Surrogate-model predictions

At the ML-r2SCAN+rVV10 level, an YGa2(10-11) [P6/mmm]/ZrGeTe4(010) [Cmc21] stack (remark: this method failed a lab check: work of separation) shows a work of separation (WoS) of 0.9 J/m^2.
At the ML-r2SCAN+rVV10 level, P4/nmm PbBrF(001) on Ibam SiSe2(110) shows a work of separation (WoS) of 0.15 J/m^2.
According to ML-r2SCAN+rVV10, a NbAu2(10-10) [P6/mmm]/MgCl2(0001) [P-3m1] stack (remark: this method failed a lab check: work of separation) has a work of separation (WoS) of 0.3 J/m^2.
According to ML-r2SCAN+rVV10, a PdCu3(100) [Pm-3m]/Ni2Si(001) [Pnma] stack has a work of separation (WoS) of 3.6 J/m^2.
At the ML-r2SCAN+rVV10 level, Au(111)/YB-terminated aluminium diboride-structured YB2(11−21) (remark: this method has passed no lab check, and failed one on pairs that react) shows an interfacial cleavage energy of 2.48 J/m^2.
At the ML-r2SCAN+rVV10 level, P63/mmc TiSe(10-10) on Pna21 CdP2(100) (remark: this method failed a lab check: work of separation) shows a work of separation (WoS) of 0.44 J/m^2.
At the ML-r2SCAN+rVV10 level, a Sb(0001) [R-3m]/Li3P(10-10) [P63/mmc] stack (remark: this method failed a lab check: work of separation) shows a work of separation (WoS) of 0.41 J/m^2.
According to ML-r2SCAN+rVV10, Pm-3m TbZn(111) on P4/mmm NbRu(110) has a work of separation (WoS) of 3.45 J/m^2.
According to ML-r2SCAN+rVV10, a Tl(10-11) [P63/mmc]/AuSn4(001) [Ccce] stack has a work of separation (WoS) of 0.92 J/m^2.
According to ML-r2SCAN+rVV10, a TiB2(0001) [P6/mmm]/CdS(111)B [F-43m] stack (remark: this method failed a lab check: work of separation) has a work of separation (WoS) of 3.78 J/m^2.
At the ML-r2SCAN+rVV10 level, Pnma BiCuS2(001) on I4/mmm Ba3In2O6(001) shows a work of separation (WoS) of 0.53 J/m^2.
According to ML-r2SCAN+rVV10, a BaHCl(101) [P4/nmm]/BaTiO3(210) [P4mm] stack has a work of separation (WoS) of 1.03 J/m^2.